Values estimated by a neural network for possibly hypothetical materials (not simulated directly).

KLiTiF6 (P21/c), at 300 K by ML-r²SCAN → isotopically pure κph 0.92 W/m-K
KHgB₂TeSe₃ (C2, monoclinic), temperature: 300 by ML-r²SCAN+rVV10 → isotope-pure κph at T = 300 K, averaged over directions (BTE, r2SCAN) 0.51 W/m-K
NiAlTeO6 (P1) by ML-r²SCAN → isotope-pure κph at T = 300 K, averaged over directions (BTE, r2SCAN) 13.7 W/m-K
Sb₄Se₃S₃ (P2₁/m, monoclinic), absolute temperature 300 K by ML-r²SCAN+rVV10 → isotopically pure κph 1.07 W/m-K